| Compound | Space group | Case | Method | Remark | Charge-state transition level (1+/0) referenced to the VBM [eV] |
|---|---|---|---|---|---|
| Mg₅N₂Te₂ | Pbam | point defect Si_N | ML-r2SCAN with HSE06 band edges | further charges may be stable | 1.01 |
| Zn₂OS | I4̄2d | point defect Zn_S | ML-HSE | further charges may be stable | 2.04 |
| TbGaSe2O6F2 | P21/m | F on O's site | ML-r2SCAN with HSE06 band edges | further charges may be stable; 4f levels left out | 2.55 |
| HfSe2 | P-3m1 | Ta on Hf's site | ML-r2SCAN+rVV10 with HSE06 band edges | further charges may be stable | 0.75 |
| Y2MgSe4 | Fd-3m | Fe on Mg's site | ML-HSE | further charges may be stable | 0.54 |
| Cs₂KP | P6₃/mmc | point defect V_P | ML-HSE | further charges may be stable | 0.94 |
| orthorhombic dicalcium stannide | - | point defect Er_Ca | ML-HSE | further charges may be stable; 4f levels left out | 0.41 |
| beryllium silicon nitride | Pna2₁ | point defect As_Be | ML-HSE | further charges may be stable | 4.83 |
| CuBO₂ | I4̄2d | point defect Cl_O | ML-r2SCAN with HSE06 band edges | further charges may be stable | 2.76 |
| Ca₆SiO₈ | Fm3̄m | point defect V_O | ML-HSE | further charges may be stable | 4.02 |
| InSbSe | Pnma | In on Se's site | ML-r2SCAN+rVV10 with HSE06 band edges | further charges may be stable | 0.69 |